Learned estimates of DFT results for real and hypothetical materials

* Rh4Hg3Cu3Zn3La3 (P-1): ML-r2SCAN+rVV10 formation energy -0.42 eV/atom